Machine-learning estimates for possibly hypothetical materials (not simulated directly)

formula & space group & theory & remark & theoretical minimum κL [W/(m·K)] \\
\hline
NiTaAsO6 & P-31c, No. 163 & ML-r²SCAN+U & - & 1.46 \\
CaSbAs & P2_1/m, No. 11 & ML-r²SCAN+rVV10 & probably metallic, and in good metals electrons carry most of the heat & 0.571 \\
Ba10MnNb2IrAu8 & P21/m & ML-r2SCAN & probably metallic, and in good metals electrons carry most of the heat & 0.282 \\
Mg2FeCuGe2 & Ibam & ML-r2SCAN & probably metallic, and in good metals electrons carry most of the heat & 0.93 \\
Bi2IrO5 & Pm, No. 6 & ML-r2SCAN & probably metallic, and in good metals electrons carry most of the heat & 0.760 \\
TaAu & P4/mmm, No. 123 & ML-r2SCAN & probably metallic, and in good metals electrons carry most of the heat & 0.652 \\
B12H26S2 & P-1, No. 2 & ML-r²SCAN+rVV10 & - & 1.03 \\
Y4Al6Zn2Fe5Cu7 & P4mm, No. 99 & ML-r2SCAN & probably metallic, and in good metals electrons carry most of the heat & 0.94 \\
NdLaAu & Pnma, No. 62 & ML-r2SCAN & probably metallic, and in good metals electrons carry most of the heat & 0.324 \\
Rb2CoF5 & Pbam, No. 55 & ML-r²SCAN+U+rVV10 & - & 0.709 \\
FeN2S2 & P-1, No. 2 & ML-r²SCAN+rVV10 & - & 0.673 \\
PdPbBi & F-43m, No. 216 & ML-r2SCAN & probably metallic, and in good metals electrons carry most of the heat & 0.326 \\
BaCa2MgCu4 & R-3m & ML-r2SCAN & probably metallic, and in good metals electrons carry most of the heat & 0.415 \\
As12Co6Zn & Im-3, No. 204 & ML-r2SCAN & probably metallic, and in good metals electrons carry most of the heat & 1.09 \\
La2TaPd3Si4 & P-4m2, No. 115 & ML-r2SCAN & probably metallic, and in good metals electrons carry most of the heat & 0.804 \\
Mg3Mn2O5 & P-1, No. 2 & ML-r²SCAN+U & - & 2.10 \\
Ba2AuGa7 & P-4m2, No. 115 & ML-r2SCAN & probably metallic, and in good metals electrons carry most of the heat & 0.529 \\
RhGaSn & F-43m, No. 216 & ML-r2SCAN & probably metallic, and in good metals electrons carry most of the heat & 0.629 \\
Y2Fe2S5 & Cmc2_1, No. 36 & ML-r2SCAN & - & 0.85 \\
Yb2AlRh2 & P4/mbm, No. 127 & ML-r2SCAN & probably metallic, and in good metals electrons carry most of the heat & 0.593 \\
Au6MoGa & P4/mmm, No. 123 & ML-r2SCAN & probably metallic, and in good metals electrons carry most of the heat & 0.468 \\
Ca4PtAu & P4/mmm & ML-r2SCAN & probably metallic, and in good metals electrons carry most of the heat & 0.391 \\
ZrW2Al4 & I4/mmm, No. 139 & ML-r2SCAN & probably metallic, and in good metals electrons carry most of the heat & 1.13 \\
Al2RhPd & I4/mmm & ML-r2SCAN & probably metallic, and in good metals electrons carry most of the heat & 1.12 \\
Ge4C3N & R-3m, No. 166 & ML-r2SCAN & - & 1.73 \\
La2Ni2Sn & Immm, No. 71 & ML-r2SCAN & probably metallic, and in good metals electrons carry most of the heat & 0.507 \\
Ca4Si2NiAg4Pd2 & P-62m, No. 189 & ML-r2SCAN & probably metallic, and in good metals electrons carry most of the heat & 0.682 \\
La2MgAg4Al3 & I41/amd & ML-r2SCAN & probably metallic, and in good metals electrons carry most of the heat & 0.548 \\
Li3Ag3Sn & R3m, No. 160 & ML-r²SCAN+rVV10 & probably metallic, and in good metals electrons carry most of the heat & 0.598 \\
Ba4MgTi3O12 & Im-3m, No. 229 & ML-r2SCAN & probably metallic, and in good metals electrons carry most of the heat & 1.39 \\
LaZr4O9 & P1 & ML-r2SCAN & - & 1.35 \\
Ca2NiPdGa & Imm2 & ML-r2SCAN & probably metallic, and in good metals electrons carry most of the heat & 0.714 \\